Mo$_{90}$Fe$_{10}$ metallic glass | ML-r²SCAN (remark: a learned potential made the glass) | ΔE$_{form}$: 0.35 eV per atom
amorphous 84.3HfO$_2$-12.4Ta$_2$O$_5$-3.4ZrO$_2$ (mol%) | ML-r²SCAN+rVV10 (remark: a learned potential made the glass) | ΔE$_{form}$: -3.57 eV per atom
amorphous Hf42Ge38La20 oxide | ML-r²SCAN+rVV10 (remark: a learned potential made the glass) | ΔE$_{form}$: -2.99 eV per atom
a-Ge$_{18}$S$_{73}$Te$_9$ | ML-r²SCAN+rVV10 (remark: a learned potential made the glass) | ΔE$_{form}$: -0.09 eV per atom